# Neural-network predictions for possibly hypothetical materials (not calculations)

Within ML-DFT-r2SCAN, manganese ditelluride (MnTe2) (Cmcm) is found to have a plasma frequency ωp of 3.43 eV.
Within ML-DFT-r2SCAN, Ag9Ni9In4Nd2 (P2/c) is found to have a plasma frequency ωp of 3.35 eV.
Within ML-DFT-r2SCAN, MnMoPt3 (Pnma) is found to have a plasma frequency ωp of 2.92 eV.
Within ML-r²SCAN+rVV10, LaMn2Cr3Te8 (C2/m) is found to have a plasma frequency ωp of 1.45 eV.
MgAg2Sr (P63/mmc) was studied in ML-DFT-r2SCAN, where its plasma frequency ωp equals 5.61 eV.
Within ML-DFT-r2SCAN, Ga7FeSi35Ni24 (Imm2) is found to have a plasma frequency ωp of 3.43 eV.
Within ML-r²SCAN, from the Fermi surface, Ir2LaGe2 (P4/nmm) is found to have a mean plasma energy ħω_p of 3.78 eV.
Within ML-DFT-r2SCAN, NiMnAs (P-62m) is found to have a plasma frequency ωp of 2.48 eV.
Ti2Nb2N3 (Pmma) was studied in ML-DFT-r2SCAN, where its plasma frequency ωp equals 3.92 eV.
GaPt5Mg6 (P2/m) was studied in ML-DFT-r2SCAN, where its plasma frequency ωp equals 6.12 eV.
PtMnHf2 (F-43m) was studied in ML-DFT-r2SCAN, where its plasma frequency ωp equals 3.91 eV.
Al2CoFe (P4/mmm) was studied in ML-DFT-r2SCAN, where its plasma frequency ωp equals 3.54 eV.